Predictions of a model fitted to DFT (not calculations).

monolayer ZrSe₃ in contact with TiTe₂ by ML-r2SCAN+rVV10 with HSE06 band edges (remark: this method failed a lab check) → n-type barrier height 0.46 eV
(111̄) Ca₂GeP₂ surface in P2₁/c, from the bulk band edges by ML-r2SCAN+rVV10 → IP 3.71 eV
CsEuP₄O₁₂ in P2₁/c, Cs-site Sr (Sr_Cs) by ML-r2SCAN with HSE06 band edges (remark: further charges may be stable) → E(0/−1) - E_VBM 4.35 eV
RaSb₂F₁₂ in C2 by ML-r2SCAN+rVV10 → E_f -2.92 eV atom⁻¹
Ta host with V solute at T = 500 K by ML-r2SCAN meta-GGA → Gibbs energy of GB segregation -0.36 eV
europium titanium oxide (Eu₂TiO₅) in Pnma, neutral O vacancy (V_O), O-rich by ML-r2SCAN meta-GGA → formation enthalpy 3.72 eV
gallium indium antimonide (GaIn₂Sb₃) in Cc by ML-r2SCANh (remark: without LO-TO splitting) → highest phonon wavenumber at q = 0 (without LO–TO splitting) 206 cm-1
V-terminated SrVO₃(001) covered by NiAl(110) by ML-r2SCAN+rVV10 (remark: this method failed a lab check) → work of separation W_sep 1.62 J/m^2
amorphous Si₀.₃₆Al₀.₃₆Sc₀.₂₈O₁.₁₄N₀.₃₆ by ML-r2SCAN meta-GGA (remark: a learned potential made the glass) → per-atom formation energy -2.71 eV atom⁻¹
film of amorphous B₀.₅La₀.₅O₀.₉₁N₀.₃₉ on Ge by ML-r2SCAN with hybrid band edges (remark: a learned potential made the glass; this method failed a lab check) → conduction band offset ΔEc (positive if lower in Ge) 2.68 eV
Bi2Te3O12 in C2/c by ML-HSE06 hybrid DFT → high-frequency relative permittivity 4.26
francium calcium americium oxide (Fr₄CaAm₂O₇) in P3m1, (0001) face, from the bulk band edges by ML-HSE06 hybrid DFT → IP 2.45 eV
amorphous As₁₉Se₃₃S₄₈ by ML-r2SCAN+D3 (remark: a learned potential made the glass) → predicted bandgap energy with band tails omitted 1.90 eV
Ba2SrSn2O7 in I4/mmm by ML-r2SCAN meta-GGA → predicted band-gap energy 2.80 eV
monolayer WS₂ in contact with As(0001) by ML-r2SCAN+rVV10 with HSE06 band edges (remark: this method failed a lab check) → n-type barrier height 0.55 eV
Mg2ZnAl2 in C2/c by ML-r2SCAN meta-GGA → predicted band-gap energy 0.00 eV
GeP (germanium phosphide) in C2/m, interstitial H (Hᵢ) by an ML model of the study of a defect (r2SCAN+rVV10, against HSE06's band edges) (remark: further charges may be stable) → E_f(defect) at EF = (EV + EC)/2 for the most favorable chemical potentials 1.54 eV
BCa₂VO₆ in P1̄ by ML-r2SCAN meta-GGA → predicted band-gap energy 3.25 eV
Fr₄RbAu₅ intermetallic in I4/m by ML-r2SCAN meta-GGA → E_f -0.26 eV atom⁻¹
ordered K₁.₅Rb₁.₅Zn₂Cl₇ in P1̄ by ML-HSE06 hybrid DFT → predicted band-gap energy 5.79 eV
LiMgPd4Sn2 in R-3m by ML-r2SCAN meta-GGA → Drude plasma frequency 6.69 eV
ordered Cs₀.₅Li₀.₅Cl in P4/nmm by ML-r2SCAN+rVV10 (remark: without LO-TO splitting) → highest phonon wavenumber at q = 0 (without LO–TO splitting) 379 cm-1
Ti₂Zn₂SiBi₂P₆O₂₆ in C2 by ML-r2SCAN meta-GGA → mh 5.5 m_e
AgMgPO₄ in P2₁/c, Mg-site Mn (Mn_Mg) by ML-DD-RSH-CAM (remark: further charges may be stable) → E(+1/0) - E_VBM 1.55 eV